Surrogate-model predictions for possibly hypothetical materials:

[ML-r²SCAN+rVV10] ML germanium monosulfide contacted by platinum(110): unrelaxed work of separation W_sep = 3.66 J m⁻²
[ML-r²SCAN+rVV10] amorphous silicon titanium yttrium oxide (Si₀.₅₁Ti₀.₂₅Y₀.₂₄O₁.₈₈) (remark: a learned potential made the glass): elastic modulus = 86 GPa
[ML-r²SCAN with HSE06's shift] amorphous Sr₁₅.₄Te₁₁.₉Zr₁₁.₁Si₁.₂O₅₃.₈N₆.₆ (remark: a learned potential made the glass; this method failed a lab check): estimated Tauc-plot optical bandgap = 3.64 eV
[ML-r²SCAN with hybrid band edges] gallium nitride with a Pr₀.₈Hf₀.₂O₁.₃₇N₀.₁₅ overlayer (remark: a learned potential made the glass; this method failed a lab check; 4f levels left out): conduction-edge offset (barrier for electrons) = 1.40 eV